Machine-learning estimates for possibly hypothetical materials.

ML-r2SCAN with HSE06 band edges gives ZrNi2Si2 on In2AsP(001) (remark: this method failed a lab check) an n-SBH of 0.02 eV.

ML-r2SCAN with HSE06 band edges gives an YPt2 contact on N-terminated diamond (001) (remark: this method failed a lab check) an n-SBH of 3.56 eV.

ML-r2SCAN with HSE06 band edges gives a RhPb2 contact on InGaP2 (001) (remark: this method failed a lab check) an n-SBH of 0.97 eV.

ML-r2SCAN with HSE06 band edges gives a holmium contact on 4H-SiC (0001) (remark: this method failed a lab check; 4f levels left out) an n-SBH of 1.18 eV.

ML-r2SCAN with HSE06 band edges gives a titanium monotelluride contact on gallium nitride (10-10) (remark: this method failed a lab check) an n-SBH of 0.33 eV.

ML-r2SCAN with HSE06 band edges gives a ruthenium dioxide contact on 4H-SiC (000-1) (remark: this method failed a lab check) an n-SBH of 1.96 eV.

ML-r2SCAN with HSE06 band edges gives Pt3Sn on InP(110) (remark: this method failed a lab check) an n-SBH of 0.37 eV.

ML-r2SCAN with HSE06 band edges gives a ScPd contact on gallium phosphide (110) (remark: this method failed a lab check) an n-SBH of 1.02 eV.

ML-r2SCAN with HSE06 band edges gives a Sc5Sn3 contact on gallium antimonide (001) (remark: this method failed a lab check) an n-SBH of 0.25 eV.

ML-r2SCAN with HSE06 band edges gives HfGa3 on Ge(111) (remark: this method failed a lab check) an n-SBH of 0.56 eV.

ML-r2SCAN with HSE06 band edges gives a ZrNi2Si2 contact on gallium antimonide (110) (remark: this method failed a lab check) an n-SBH of 0.34 eV.

ML-r2SCAN with HSE06 band edges predicts that CuGa2 on SiGe(001) (remark: this method failed a lab check) has an n-SBH of 0.79 eV.